Neural-network predictions for known or invented materials (not simulated directly).

film of IrGe$_{4}$(10$\bar{1}$0) on BaB$_{2}$Se$_{6}$(001)
functional: ML-r²SCAN+rVV10
remark: this method failed a lab check
work of separation: 0.7 J/m^2

film of Ba$_{4}$Sb$_{2}$O(101) on Ti$_{8}$C$_{5}$(0001)
functional: ML-r²SCAN+rVV10
remark: this method failed a lab check
work of separation: 1.7 J/m^2

film of V$_{2}$GaC(10$\bar{1}$0) on rhombohedral CuAlO$_{2}$(01$\bar{1}$2)
functional: ML-r²SCAN+rVV10
remark: this method failed a lab check
work of separation: 1.0 J/m^2

C2/m Ga2O3(100) on I-42m Cu2CdGeSe4(001)
functional: ML-r²SCAN+rVV10
remark: this method failed a lab check
work of separation: 0.5 J/m^2

film of MgSb$_{2}$O$_{6}$(001) on GaF$_{3}$(0001)
functional: ML-r²SCAN+rVV10
remark: this method failed a lab check
work of separation: 2.1 J/m^2

film of trigonal Si$_{3}$N$_{4}$(10$\bar{1}$0) on BeO(10$\bar{1}$0)
functional: ML-r²SCAN+rVV10
remark: this method failed a lab check
work of separation: 1.8 J/m^2

film of AgScO$_{2}$(01$\bar{1}$2) on Si(110), lattice match 4
functional: ML-r²SCAN+rVV10
remark: this method failed a lab check
work of separation: 1.8 J/m^2

film of MnTiO$_{3}$(01$\bar{1}$2) on Ca$_{4}$P$_{2}$O(001)
functional: ML-r²SCAN+rVV10
remark: this method failed a lab check
work of separation: 1.3 J/m^2

film of Hf$_{5}$Ge$_{3}$(10$\bar{1}$0) on WC(10$\bar{1}$1), lattice match 3
functional: ML-r²SCAN+rVV10
remark: this method failed a lab check
work of separation: 4.4 J/m^2

film of MgSiAs$_{2}$(101) on AlInP$_{2}$(100) [zincblende (110)]
functional: ML-r²SCAN+rVV10
remark: this method failed a lab check
work of separation: 1.0 J/m^2

P6/mmm NbB2(11-20) on Pbam PbZrO3(100)
functional: ML-r²SCAN+rVV10
remark: this method failed a lab check
work of separation: 1.2 J/m^2

Fm-3m HoS(100) on P63/mmc PtSb(10-10)
functional: ML-r²SCAN+rVV10
remark: this method failed a lab check
work of separation: 1.5 J/m^2

Pbam PbZrO3(001) on Cmcm BaZnOS(010)
functional: ML-r²SCAN+rVV10
remark: this method failed a lab check
work of separation: 0.7 J/m^2

film of MoC(10$\bar{1}$0) on As$_{2}$S$_{3}$(010)
functional: ML-r²SCAN+rVV10
remark: this method failed a lab check
work of separation: 0.8 J/m^2

film of ZnWO$_{4}$(111) on BaZnOS(010)
functional: ML-r²SCAN+rVV10
remark: this method failed a lab check
work of separation: 0.8 J/m^2

film of Ba$_{3}$Nb$_{2}$O$_{8}$(0001) on GdScO$_{3}$(100)
functional: ML-r²SCAN+rVV10
remark: this method failed a lab check
work of separation: 0.9 J/m^2

I-42m Cu2WS4(001) on C2/c BiVO4(010)
functional: ML-r²SCAN+rVV10
remark: this method failed a lab check
work of separation: 0.4 J/m^2

film of Ag$_{2}$F(10$\bar{1}$0) on Na$_{2}$PtO$_{2}$(011), lattice match 4
functional: ML-r²SCAN+rVV10
remark: this method failed a lab check
work of separation: 1.1 J/m^2

P63/mmc Sr(0001) on Pm-3m YAg(100), fit 3
functional: ML-r²SCAN+rVV10
remark: this method failed a lab check
work of separation: 1.6 J/m^2

P6/mmm YCo5(0001) on P63/mmc Er(0001)
functional: ML-r²SCAN+rVV10
remark: this method failed a lab check
work of separation: 4.2 J/m^2

film of SnTe(100) on cubic GaN(110)
functional: ML-r²SCAN+rVV10
remark: this method failed a lab check
work of separation: 1.0 J/m^2

film of WSi$_{2}$(001) on Al(100), lattice match 4
functional: ML-r²SCAN+rVV10
remark: this method failed a lab check
work of separation: 2.6 J/m^2

film of ZnAl$_{2}$Se$_{4}$(100) on InGaO$_{3}$(10$\bar{1}$2)
functional: ML-r²SCAN+rVV10
remark: this method failed a lab check
work of separation: 1.0 J/m^2

film of InS(100) on SnO$_{2}$(100)
functional: ML-r²SCAN+rVV10
remark: this method failed a lab check
work of separation: 0.6 J/m^2